Machine-learning estimates for known or invented materials.

| crystal | symmetry | system | functional | remark | result |
|---|---|---|---|---|---|
| actinium titanium oxide Ac2Ti3O9 | C2 | - | ML-r2SCAN | - | incompressibility 159 GPa |
| calcium cobalt oxide CaCo3O4 | Cm | substitutional fluorine impurity at the oxygen site | ML-r2SCAN with HSE06 band edges | further charges may be stable | (+1/0) defect level above the top of the valence band 2.19 eV |
| amorphous As21Ge25Se54 | - | - | ML-r2SCAN+rVV10 | a learned potential made the glass | formation energy -0.11 eV/atom |
| β-Lu2O3/β-In0.25Ga1.75O3 heterojunction, pseudomorphic on β-Ga2O3(010) | - | - | an ML model of a dielectric-dependent hybrid + SOC | this method failed a lab check | CBO (β-In0.25Ga1.75O3 − β-Lu2O3) -1.97 eV |
| CaTa2Ge3BIr3 | P4/mmm | - | ML-r2SCAN | - | modulus of rigidity (G) 84 GPa |
| barium magnesium palladium oxide BaMgPd2O6 | P3 | vacancy on the oxygen sublattice | ML-DD-RSH-CAM | further charges may be stable | (+1/0) defect level above the top of the valence band 1.88 eV |
| β-In0.25Ga1.75O3/β-Al0.75In0.5Ga0.75O3 heterojunction, pseudomorphic on β-Al1.25In0.25Ga0.5O3(001) | - | - | an ML model of a dielectric-dependent hybrid + SOC | this method failed a lab check | CBO (β-Al0.75In0.5Ga0.75O3 − β-In0.25Ga1.75O3) 0.19 eV |
| HgZnSe2 | I-42d | Hg on Zn's site, in the growth that favours it most | ML-r2SCAN+rVV10 with HSE06 band edges | further charges may be stable | defect formation energy at mid-gap 0.11 eV |
| Hf4ZrRe12Mo intermetallic | Pmmm | - | ML-r2SCAN | - | incompressibility 280 GPa |
| 2L-Cu3Te2O6Br2 | - | - | ML-r2SCAN+rVV10 | this method failed a lab check | work of adhesion 0.272 J m-2 |
| TiPd5Au4 intermetallic | C2/m | - | ML-r2SCAN | - | predicted VBM–CBM gap 0.00 eV |
| Zr2Ag on 6H-SiC(000-1) | - | - | ML-r2SCAN with HSE06 band edges | this method failed a lab check | n-type SBH 1.07 eV |
| Pa2SiC2 | I4/mmm | - | ML-r2SCAN | - | incompressibility 174 GPa |
| amorphous 60.1ZrO2-22.4Ta2O5-17.5Y2O3 (mol%) | - | - | ML-r2SCAN+rVV10 | a learned potential made the glass | mass density ρ_m 6.43 g cm⁻³ |
| Mo2O3(PO4)2 | Fmm2 | - | ML-r2SCAN | - | total (electronic + ionic) dielectric constant 8.6 |
| Rh | Fm-3m | dilute solid solution of magnesium | ML-r2SCAN | - | enthalpy of solution from the pure element -0.83 eV |
| a-Ge16Si25Te28Se31 | - | - | ML-r2SCAN+D3 | a learned potential made the glass | predicted electronic gap not counting tail states 1.52 eV |
| Zn0.75Mg0.25S0.125Se0.875/In0.625Al0.25Ga0.125As0.1875P0.8125 heterojunction, pseudomorphic on Ge0.9Sn0.1(001) | - | - | ML-HSE06 + SOC | this method failed a lab check | CBO (In0.625Al0.25Ga0.125As0.1875P0.8125 − Zn0.75Mg0.25S0.125Se0.875) -0.05 eV |
| LaPdAuIn intermetallic | F-43m | - | ML-r2SCAN | - | predicted VBM–CBM gap 0.00 eV |
| amorphous N61Ti29Co10 oxide | - | - | ML-r2SCAN+rVV10 | a learned potential made the glass | E 52.3 GPa |
| Mg6Sc24PtAu2 intermetallic | P1 | - | ML-r2SCAN | - | incompressibility 59 GPa |
| barium silver tin sulfide BaAg2SnS4 | P3121 | - | ML-r2SCAN+rVV10 | - | incompressibility 48.5 GPa |
| copper scandium oxide Cu5ScO4 | Pc | - | ML-r2SCAN | - | bare plasma frequency ω_pl 0.78 eV |
| K2SnSe2S | C2/m | - | ML-r2SCAN+rVV10 | - | enthalpy of formation -1.07 eV/atom |
| calcium magnesium oxide Ca4MgO5 | Pmm2 | - | ML-r2SCAN+U | - | incompressibility 118 GPa |
| Tc3Sr/a-SiO2 interface | - | - | ML-r2SCAN | a learned potential made the glass | rigid work of separation 2.08 J m-2 |
| SiO2/HfO2 (amorphous, oxide dipole layer with Sr/Ag = 75/25) | - | - | ML-r2SCAN | a learned potential made the glass; this method failed a lab check; the HfO2 is largely crystalline | change in threshold voltage -1.247 V |
| largely disordered Hf3Ru on amorphous ZrO2 | - | - | ML-r2SCAN | a learned potential made the glass | rigid work of separation 4.63 J m-2 |
| C12H32HgO19 | C2 | - | ML-HSE06 | - | predicted VBM–CBM gap 5.04 eV |
| CsRhS2 | R-3m | (0001) surface | ML-r2SCAN+rVV10 | - | E_surf 0.55 J m-2 |
| amorphous In10Nb90 | - | - | ML-r2SCAN | a learned potential made the glass | zero-frequency dielectric constant 17.9 |
| Na5Fe3As2O10 | P1 | (010) facet | ML-PBEsol | - | E_surf 0.50 J m-2 |